Estimated by a model fitted to DFT

1. hexagonal Ti$_{2}$InN(0001) with a monoclinic MoO$_{2}$(010) overlayer: ML-estimated r2SCAN+rVV10 work of separation 4.14 J/m²
2. hexagonal LiPd(10$\bar{1}$0) with a cubic YP(100) overlayer: ML-estimated r2SCAN+rVV10 work of separation 2.31 J/m²
3. body-centered cubic Li(110) with a hexagonal VB$_{2}$(10$\bar{1}$2) overlayer: ML-estimated r2SCAN+rVV10 work of separation 2.69 J/m²
4. orthorhombic BaPd(010) with a trigonal Ti$_{3}$O(0001) overlayer: ML-estimated r2SCAN+rVV10 work of separation 2.11 J/m²
5. cubic TiN(100) with a L12 ThRh$_{3}$(100) overlayer: ML-estimated r2SCAN+rVV10 work of separation 3.81 J/m²
6. MAX-phase Zr$_{2}$InN(0001) with a body-centered cubic Li(110) overlayer: ML-estimated r2SCAN+rVV10 work of separation 2 J/m²
7. Pna21 BeSiN2(010) on P42/mnm MgH2(100): ML-estimated r2SCAN+rVV10 work of separation 2.02 J/m²
8. CuZn(110) on a Hf-ended HfB$_{2}$(0001) substrate: ML-estimated r2SCAN+rVV10 (remark: this method has passed no lab check, and failed one on pairs that react) work of separation 3.82 J/m²
9. tetragonal AgInS$_{2}$(110) with a β-CdUO$_{4}$(010) overlayer: ML-estimated r2SCAN+rVV10 work of separation 0.62 J/m²
10. R-3 Mo3Te4(10-11) on I41md NbP(001): ML-estimated r2SCAN+rVV10 work of separation 2.24 J/m²
11. Ta(110) on NiGe(111) (MnP structure): ML-estimated r2SCAN+rVV10 (remark: this method has passed no lab check, and failed one on pairs that react) work of separation 4.01 J/m²
12. V(110) on a PtSi(210) substrate: ML-estimated r2SCAN+rVV10 (remark: this method has passed no lab check, and failed one on pairs that react) work of separation 3.86 J/m²
13. Ce(001) on a diamond-structured C(001) substrate: ML-estimated r2SCAN+rVV10 (remark: this method failed its lab check) work of separation 3.81 J/m²
14. Ba(110) on a Sc-ended ScB$_{2}$(0001) substrate: ML-estimated r2SCAN+rVV10 (remark: this method has passed no lab check, and failed one on pairs that react) work of separation 1.39 J/m²
15. hexagonal NiAs(10$\bar{1}$0) with a L12 VRh$_{3}$(100) overlayer: ML-estimated r2SCAN+rVV10 work of separation 3.33 J/m²
16. C2/m TaTe2(20-1) on P-3m1 CaZn2As2(0001): ML-estimated r2SCAN+rVV10 (remark: this method failed a lab check: work of separation) work of separation 0.44 J/m²